Learned estimates of DFT results for real and hypothetical materials (not simulated directly)

We ran ML-DFT (r2SCAN) on rhombohedral Tl3CuCo8 in R-3m, no. 166 and found that its 13 component of the elastic stiffness tensor in Voigt notation is 54 GPa. When LaMg3 in C2/m is calculated with ML-DFT (r2SCAN), the bare conduction-electron plasma energy Ep is 2.91 eV.